Estimates, from a fitted model

Columns: ML-estimated fusion temperature [K]; ML-estimated thermal conductivity k [W/(m K)]
K$_2$NaErF$_6$, 1261, 1.98
CsEuF$_4$, 1217, 1.95
Sr$_{0.5}$Ca$_{0.5}$Cl$_2$, 1013, 1.52
Cs$_3$CeIn$_{15}$S$_{26}$, 1301, 1.00
F, 78.0, 2.33
K$_3$Sb$_2$I$_9$, 772, 0.337
IBr$_3$, 340, 0.76
SrKI$_3$, 807, 0.66
HoMg$_2$, 1160, 18.1
Zn6P7, 1141, 2.78
TeCl$_2$, 481, 1.22
HfF$_2$, 1484, 6.8
GePdO3, 1373, 15.5
GeHgAg$_4$B$_2$S$_8$, 1027, 0.342